Machine-learning estimates, not calculations

P63/mmc Ho(0001) on Fd-3m ZrW2(110)
functional: surrogate r²SCAN+rVV10
work of separation: 3.84 J/m²

Sc(0001) on TaC(001) (rock salt structure)
functional: surrogate r²SCAN+rVV10
remark: this method has passed no lab check, and failed one on pairs that react
work of separation: 3.14 J/m²

Ba2ZnN2(001) (I4/mmm) covered by CaO(100) (Fm-3m)
functional: surrogate r²SCAN+rVV10
work of separation: 0.54 J/m²

MoGe2(101) (Pnma) covered by ZrGe(010) (Pnma)
functional: surrogate r²SCAN+rVV10
work of separation: 2.89 J/m²

Sr3P2O8(01-12) (R-3m) covered by Mo2C(010) (Pbcn)
functional: surrogate r²SCAN+rVV10
remark: this method failed a lab check: work of separation
work of separation: 1.47 J/m²

Pb(111) bonded to V-terminated VB2(0001)
functional: surrogate r²SCAN+rVV10
remark: this method has passed no lab check, and failed one on pairs that react
work of separation: 2.81 J/m²

C2/c Ta2O5(110) on P63/mmc GaSe(0001)
functional: surrogate r²SCAN+rVV10
work of separation: 0.34 J/m²

RbLuSe2(0001) (R-3m) covered by Mn2Au(103) (I4/mmm)
functional: surrogate r²SCAN+rVV10
remark: this method failed a lab check: work of separation
work of separation: 0.28 J/m²